Estimates for ideal, clean interfaces

{"formula": "CsCl-type TbZn(100)/tetragonal La2O2Te(101) stack", "xc": "ML-estimated r2SCAN+rVV10", "remark": "this method failed a lab check: work of separation", "work of separation W_sep [J/m²]": 1.3}
{"formula": "kagome CoSn(0001)/C49 ZrSi2(010) stack", "xc": "ML-estimated r2SCAN+rVV10", "work of separation W_sep [J/m²]": 4.28}
{"formula": "trigonal Ti3O(10-10)/hexagonal Na3Sb(0001) stack", "xc": "ML-estimated r2SCAN+rVV10", "remark": "this method failed a lab check: work of separation", "work of separation W_sep [J/m²]": 1.12}
{"formula": "Fm-3m Li3Sb(111) on R-3m Ba2PCl(0001)", "xc": "ML-estimated r2SCAN+rVV10", "work of separation W_sep [J/m²]": 0.42}
{"formula": "F-43m YNiSb(110) on P42/mnm ZnF2(100)", "xc": "ML-estimated r2SCAN+rVV10", "work of separation W_sep [J/m²]": 1.62}
{"formula": "hcp Er(10-11)/delafossite PtCoO2(11-20) stack", "xc": "ML-estimated r2SCAN+rVV10", "work of separation W_sep [J/m²]": 4.73}
{"formula": "orthorhombic BaPd(010)/hexagonal Co(0001) stack", "xc": "ML-estimated r2SCAN+rVV10", "work of separation W_sep [J/m²]": 1.67}
{"formula": "cubic Rb2S(111)/orthorhombic PdF4(100) stack", "xc": "ML-estimated r2SCAN+rVV10", "work of separation W_sep [J/m²]": 2.07}
{"formula": "B27-TiB(210)/cubic AgCl(100) stack", "xc": "ML-estimated r2SCAN+rVV10", "remark": "this method failed a lab check: work of separation", "work of separation W_sep [J/m²]": 1.64}
{"formula": "P6/mmm NbAu2(10-10) on Pnma GeSe(100)", "xc": "ML-estimated r2SCAN+rVV10", "remark": "this method failed a lab check: work of separation", "work of separation W_sep [J/m²]": 2.61}
{"formula": "trigonal ZrTe2(0001)/hexagonal Zr5Si3(0001) stack", "xc": "ML-estimated r2SCAN+rVV10", "work of separation W_sep [J/m²]": 1.7}
{"formula": "hexagonal Cd(10-11)/rhombohedral HgIn(10-14) stack", "xc": "ML-estimated r2SCAN+rVV10", "work of separation W_sep [J/m²]": 1.18}
{"formula": "orthorhombic Cr3C2(101)/B2 VTc(100) stack", "xc": "ML-estimated r2SCAN+rVV10", "work of separation W_sep [J/m²]": 5.33}
{"formula": "I4/mcm W5Si3(101) on R-3c Ga2O3(01-12)", "xc": "ML-estimated r2SCAN+rVV10", "remark": "this method failed a lab check: work of separation", "work of separation W_sep [J/m²]": 2.4}
{"formula": "monoclinic BaBiO3(111)/cubic FeSi(110) stack", "xc": "ML-estimated r2SCAN+rVV10", "work of separation W_sep [J/m²]": 2.74}
{"formula": "R3m GeTe(11-20) on F-43m CuI(110)", "xc": "ML-estimated r2SCAN+rVV10", "work of separation W_sep [J/m²]": 0.61}